orthorhombic Fe1 Rb1 Se2 in Immm, no. 71 / ML-HSE06 / high-frequency relative permittivity 5.1
HfTi5Ag12Pd9 in R-3m / ML-r2SCAN / estimated band gap 0.0 eV
amorphous Al2O3–CaO–Lu2O3 (59.8 mol% Al2O3, 29.1 mol% CaO, 11.1 mol% Lu2O3) / ML-r²SCAN+rVV10 (remark: a learned potential made the glass) / energy of formation from the elements -3.3 eV/atom
tetragonal Au2 Co3 in I4/mmm, no. 139 / ML-r2SCAN / average linear thermal expansion coefficient at 300 K 15 ppm/K
monoclinic O6 Sr1 V2 in C2/m, no. 12, strontium vacancy (v_Sr) diffusion, ion charge: 2, path: the easiest / ML-HSE06 on a learned potential's paths / activation energy for migration 1.2 eV
monoclinic Cs3 Ge2 Pb2 Rb1 in C2, no. 5 / ML-r²SCAN+rVV10 / mean κ_lat at 300 K with no phonon–isotope scattering (r2SCAN phonon BTE) 0.24 W m⁻¹ K⁻¹
Zn0.375Cd0.625S/AlAs0.875P0.125 on GaAs(001) / ML-HSE06+SOC (remark: this method failed a lab check) / conduction band offset Ec(AlAs0.875P0.125) − Ec(Zn0.375Cd0.625S) 0.6 eV
trigonal CaMg2As2(0001) contacted by body-centered cubic Na(110) / ML-r²SCAN+rVV10 with HSE06 band edges (remark: this method failed a lab check) / electron barrier height 0.6 eV